Surrogate-model predictions

We ran ML-predicted r²SCAN+rVV10 on Rb2O (110) with a Pt (111) overlayer (remark: this method failed a lab check: work of separation) and found that its interfacial work of separation is 1.28 J/m^2. We ran ML-predicted r²SCAN+rVV10 on Ba5Nb4O15 (0001) with a Li (100) overlayer (remark: this method failed a lab check: work of separation) and found that its interfacial work of separation is 1.49 J/m^2. We ran ML-predicted r²SCAN+rVV10 on fcc Co (110) with a MgCu2 (100) overlayer and found that its interfacial work of separation is 3.21 J/m^2. We ran ML-predicted r²SCAN+rVV10 on CaIn2P2 (10-10) with a Ni3Se2 (10-11) overlayer (remark: this method failed a lab check: work of separation) and found that its interfacial work of separation is 0.62 J/m^2.